| compound | space group | functional | refractive index at long wavelengths |
|---|---|---|---|
| lithium calcium rhenium nitride (LiCa2ReN4) | P21/m | ML-r2SCAN shifted to the HSE06 gap | 2.4 |
| potassium lithium scandium fluoride (K2LiScF6) | Fm-3m | ML-r2SCAN shifted to the HSE06 gap | 1.45 |
| Ca5Si2N6 | C2/m | ML-r2SCAN shifted to the HSE06 gap | 2.1 |
| K4SiMo3O14 | I4/mmm | ML-r2SCAN+rVV10 shifted to the HSE06 gap | 1.8 |
| KCs2InCl4 | P-3m1 | ML-r2SCAN+rVV10 shifted to the HSE06 gap | 1.7 |
| SnGe(PO4)2 | C2/m | ML-r2SCAN shifted to the HSE06 gap | 1.8 |
| cesium bismuth bromide (Cs3BiBr6) | P42/m | ML-r2SCAN shifted to the HSE06 gap+SOC | 1.9 |
| lithium cobalt bromide (Li6CoBr8) | Fm-3m | ML-r2SCAN shifted to the HSE06 gap | 1.8 |
| TiMn6V2Tc2O18 | P21 | ML-r2SCAN+U shifted to the HSE06 gap | 2.5 |
| Ba2As2O7 | C2/m | ML-r2SCAN shifted to the HSE06 gap | 1.7 |
| K2Nb3Cl9 | C2/m | ML-r2SCAN+rVV10 shifted to the HSE06 gap | 2.2 |
| RbCo3S5 | Pmm2 | ML-r2SCAN+rVV10 shifted to the HSE06 gap | 3.3 |
| Rb8MoW3Cl20 | P1 | ML-r2SCAN+rVV10 shifted to the HSE06 gap | 1.9 |
| BiFe3(BO3)4 | I41/a | ML-r2SCAN shifted to the HSE06 gap | 2.1 |
| Li-Zr-Pd-Ga compound LiZrPdGa | F-43m | ML-r2SCAN shifted to the HSE06 gap | 4.4 |
| titanium chloride (TiCl4) | P21/c | ML-r2SCAN+rVV10 shifted to the HSE06 gap | 1.8 |